| Formula | Symmetry | Method | Remark | Highest Γ-point phonon frequency [cm-1] |
|---|---|---|---|---|
| rhombohedral chromium(III) selenide (Cr₂Se₃) | R3̄, No. 148 | ML-DFT-r2SCAN | without LO-TO splitting | 281 |
| Cs4OI2 | I4/mmm | ML-DFT-r2SCAN | without LO-TO splitting | 233 |
| trigonal manganese(II) hexacyanoferrate(II) (Mn₂Fe(CN)₆) | P3̄1m, No. 162 | ML-DFT-r2SCAN | without LO-TO splitting | 2198 |
| N4H5LiO2 | C2/c | ML-r2SCAN+rVV10 | without LO-TO splitting | 3542 |
| Sr2Zn3Sn5O15 | Cc | ML-r2SCAN+U | without LO-TO splitting | 717 |
| orthorhombic Co₇O₂(AsO₆)(AsO₄) | Imma, No. 74 | ML-r2SCAN+U | without LO-TO splitting | 802 |
| rhombohedral Y₃Ag₄InSe₈ | R3̄m, No. 166 | ML-r2SCAN+rVV10 | without LO-TO splitting | 202 |
| tetragonal NaMg₂InTe₄ | I4̄2m, No. 121 | ML-r2SCAN+rVV10 | without LO-TO splitting | 254 |
| orthorhombic Bi₂MoO₆ | Cmce, No. 64 | ML-DFT-r2SCAN | without LO-TO splitting | 866 |
| orthorhombic TaFe₂B₄ | Immm, No. 71 | ML-DFT-r2SCAN | without LO-TO splitting | 826 |
| rhombohedral PtSe | R3̄m, No. 166 | ML-r2SCAN+rVV10 | without LO-TO splitting | 240 |
| tetragonal nickel chromite (NiCr₂O₄) | P4₂/mbc, No. 135 | ML-r2SCAN+U | without LO-TO splitting | 697 |
| KZnF3 | Pnma | ML-PBEsol+U | without LO-TO splitting | 480 |
| tetragonal Hg₃Ga₂Cr₁₂S₂₄ | I4̄m2, No. 119 | ML-DFT-r2SCAN | without LO-TO splitting | 398 |
| orthorhombic CuS₃Br | Pmna, No. 53 | ML-DFT-r2SCAN | without LO-TO splitting | 503 |
| orthorhombic Ba₂LaAl₅Si₄ | Cmc2₁, No. 36 | ML-DFT-r2SCAN | without LO-TO splitting | 401 |
| rhombohedral HgGa₄As₄Se | R3m, No. 160 | ML-DFT-r2SCAN | without LO-TO splitting | 277 |
| Zr2CS | P63/mmc | ML-DFT-r2SCAN | without LO-TO splitting | 579 |
| RuPd4 | I4/m | ML-DFT-r2SCAN | without LO-TO splitting | 207 |
| monoclinic Sr₃YAlO₆ | P2₁/c, No. 14 | ML-DFT-r2SCAN | without LO-TO splitting | 712 |
| monoclinic LaHfF₇ | P2₁, No. 4 | ML-DFT-r2SCAN | without LO-TO splitting | 624 |
| orthorhombic CaNb₂CdO₇ | Pccm, No. 49 | ML-DFT-r2SCAN | without LO-TO splitting | 902 |
| CaZnSi2O6 | C2/c | ML-DFT-r2SCAN | without LO-TO splitting | 1034 |
| monoclinic Ba₂Ca₂Se₃SO₁₆ | C2, No. 5 | ML-DFT-r2SCAN | without LO-TO splitting | 1025 |
| orthorhombic CsBaVF₆ | Imma, No. 74 | ML-r2SCAN+U | without LO-TO splitting | 556 |
| triclinic Sr₄NCl₅ | P1̄, No. 2 | ML-DFT-r2SCAN | without LO-TO splitting | 422 |
| rhombohedral Y₆CrO₁₂ | R3̄, No. 148 | ML-DFT-r2SCAN | without LO-TO splitting | 709 |
| monoclinic Ba₃Y₂Cu₃RuPtO₁₂ | P2₁, No. 4 | ML-r2SCAN+U | without LO-TO splitting | 707 |
| cubic Re₁₇Fe₁₂ | I4̄3m, No. 217 | ML-DFT-r2SCAN | without LO-TO splitting | 336 |
| monoclinic FrWO(P₂O₇) | C2, No. 5 | ML-r2SCAN+U | without LO-TO splitting | 1219 |
| La2Pd2Pt4P | I4/mmm | ML-DFT-r2SCAN | without LO-TO splitting | 385 |
| monoclinic CaYAgSe₃ | P2₁/m, No. 11 | ML-DFT-r2SCAN | without LO-TO splitting | 212 |